| compound | theory | remark | hole barrier from the first layer into the second [eV] |
|---|---|---|---|
| GaAs0.125Sb0.875/In0.1875Al0.125Ga0.6875As on InP(001) | ML-HSE06 + SOC | this method failed a lab check | 0.70 |